| Compound | Space group | Functional | Electron band mass [m_0] |
|---|---|---|---|
| Sr2HMoO6 | P1, #1 | ML-r²SCAN | 7 |